Th2AuZnSn2 (P2) by ML-r2SCAN meta-GGA => figure of merit ρ0λ 51.5 ×10⁻¹⁶ Ω m²
Ra2MnTe4 (I4/mmm) by ML-r2SCAN+rVV10 => magnetization 0.183 T
BiCdIn₆ (C2/m) by ML-r2SCAN meta-GGA => average imaginary part of the interband relative permittivity (800–2500 nm) 75.4
Cu₂La₄Pd (I4̄2d) by ML-r2SCAN meta-GGA => figure of merit ρ0λ 31.8 ×10⁻¹⁶ Ω m²
GaInTe₃ (P6₁) by ML-r2SCAN+rVV10 => mean sound velocity vm 1.80 km s⁻¹
Fe₂Te₃ (I4₁md) by ML-r2SCAN+rVV10 => θD (from mean phonon frequency) 255 K
HfN(100) [Fm3̄m] with a Pt₃Ge₂(001) [Pnma] overlayer by ML-r2SCAN+rVV10 => shortest nearest-neighbor distance across the interface 2.25 angstrom
O₇Si₂Sm₂ (P2₁/c) by ML-r2SCAN meta-GGA => bulk modulus −V(∂P/∂V) 120 GPa
AlBrMg₂O₃ (P321) by ML-r2SCAN meta-GGA => F_vib(298 K) 44 meV per atom
Sn₂Sr (Pmm2) by ML-r2SCAN meta-GGA => imaginary part of the interband dielectric function at 1 eV 26.7
Ga₇La₃Ru₄ (I4/mmm) by ML-r2SCAN meta-GGA => real permittivity ε′ at 633 nm 3.6
Al₃Pt₂RhY₂Zr (Amm2) by ML-r2SCAN meta-GGA => small-sphere absorption in water over the 400–700 nm range 15.5 μm²/μm³